Surrogate-model predictions

Q: What does ML-r2SCAN+rVV10 give for CuS (0001) (P63/mmc)/BiOF (001) (P4/nmm) (remark: this method failed a lab check: work of separation)?
A: The ideal work of separation (W_sep) is 0.58 J/m².

Task: estimate the ML-r2SCAN+rVV10 result for Pm-3n V3Sn(100) on P63mc Ru7B3(10-10).
Answer: ideal work of separation (W_sep) 5.31 J/m²

Task: estimate the ML-r2SCAN+rVV10 result for Pd (100) (Fm-3m)/BaZnO2 (10-10) (P3121) (remark: this method failed a lab check: work of separation).
Answer: ideal work of separation (W_sep) 1.54 J/m²

Q: What does ML-r2SCAN+rVV10 give for Pmc21 ScAlN2(010) [wurtzite (10-10)] on P-4m2 Ga2AsP(100) [zincblende (110)]?
A: The ideal work of separation (W_sep) is 1.31 J/m².

Q: What does ML-r2SCAN+rVV10 give for I-4 Zr3Te(101) on P63/mmc Zr2InN(0001)?
A: The ideal work of separation (W_sep) is 2.92 J/m².

Task: estimate the ML-r2SCAN+rVV10 result for YZn (110) (Pm-3m)/CoSi (110) (P213).
Answer: ideal work of separation (W_sep) 2.99 J/m²

Q: What does ML-r2SCAN+rVV10 give for RbLuO2 (0001) (R-3m)/InGaAs2 (100) (P-4m2) [zincblende (110)]?
A: The ideal work of separation (W_sep) is 0.38 J/m².

Q: What does ML-r2SCAN+rVV10 give for F-43m ZnTe(110) on Pnnm FeSe2(101)?
A: The ideal work of separation (W_sep) is 0.27 J/m².

Task: estimate the ML-r2SCAN+rVV10 result for I4/mmm Pa(110) on Cmcm KCuO2(110) (remark: this method failed a lab check: work of separation).
Answer: ideal work of separation (W_sep) 7.29 J/m²

Task: estimate the ML-r2SCAN+rVV10 result for Pb (100) (Fm-3m)/Bi2Ir2O7 (100) (Fd-3m).
Answer: ideal work of separation (W_sep) 1.11 J/m²

Q: What does ML-r2SCAN+rVV10 give for SrHg (100) (Pm-3m)/Sr3P2O8 (0001) (R-3m) (remark: this method failed a lab check: work of separation)?
A: The ideal work of separation (W_sep) is 0.4 J/m².

Task: estimate the ML-r2SCAN+rVV10 result for Ba3In2O6 (001) (I4/mmm)/ZnIn2Se4 (100) (I-4).
Answer: ideal work of separation (W_sep) 0.3 J/m²